| formula | symmetry | functional | universal anisotropy index |
|---|---|---|---|
| Sr2RhGa6 | P6/mmm | ML-r²SCAN | 0.4 |